A fitted model's guesses (not first-principles results).

Within ML-DFT-r2SCAN, amorphous Ag59Ga21In20 oxide (remark: a learned potential made the glass) is found to have a low-frequency dielectric constant of 15.7.
Within ML-DFT-r2SCAN, glassy Si–Te–Se (5 at.% Si, 11 at.% Te and 84 at.% Se) (remark: a learned potential made the glass) is found to have a low-frequency dielectric constant of 10.3.
Within ML-DFT-r2SCAN, glassy hafnium silicon oxide (Si/(Hf+Si) = 0.14) (remark: a learned potential made the glass) is found to have a low-frequency dielectric constant of 16.4.
Within ML-DFT-r2SCAN, glassy Si0.38Zr0.37Al0.25Ox (remark: a learned potential made the glass) is found to have a low-frequency dielectric constant of 10.1.
glassy Si0.6Ti0.15Al0.15Na0.1Ox was studied in ML-DFT-r2SCAN (remark: a learned potential made the glass), where its low-frequency dielectric constant equals 5.87.
Within ML-DFT-r2SCAN, glassy Si0.59Sr0.21B0.2Ox (remark: a learned potential made the glass) is found to have a low-frequency dielectric constant of 5.96.
amorphous Si68K21O11 oxynitride with 27% N was studied in ML-DFT-r2SCAN (remark: a learned potential made the glass), where its low-frequency dielectric constant equals 6.21.
Within ML-DFT-r2SCAN, glassy Ge–Sb–S (56 at.% Ge, 15 at.% Sb and 29 at.% S) (remark: a learned potential made the glass) is found to have a low-frequency dielectric constant of 23.9.
Within ML-DFT-r2SCAN, amorphous Al60Co40 oxide (remark: a learned potential made the glass) is found to have a low-frequency dielectric constant of 10.5.
glassy TaTiSiOx (Ta:Ti:Si = 82:11:7) was studied in ML-DFT-r2SCAN (remark: a learned potential made the glass), where its low-frequency dielectric constant equals 18.0.
Within ML-DFT-r2SCAN, glassy Ta0.7Pb0.27Sc0.03Ox (remark: a learned potential made the glass) is found to have a low-frequency dielectric constant of 20.4.
glassy La0.48Hf0.42Pb0.1Ox was studied in ML-DFT-r2SCAN (remark: a learned potential made the glass), where its low-frequency dielectric constant equals 23.1.
amorphous Hf82Te15La3 oxide was studied in ML-DFT-r2SCAN (remark: a learned potential made the glass), where its low-frequency dielectric constant equals 18.7.
Within ML-DFT-r2SCAN, glassy Hf0.71W0.22Zr0.07Ox (remark: a learned potential made the glass) is found to have a low-frequency dielectric constant of 16.8.
amorphous Hf79La12Sc9 oxide was studied in ML-DFT-r2SCAN (remark: a learned potential made the glass), where its low-frequency dielectric constant equals 20.0.
glassy Hf0.72Zn0.28Ox was studied in ML-DFT-r2SCAN (remark: a learned potential made the glass), where its low-frequency dielectric constant equals 18.4.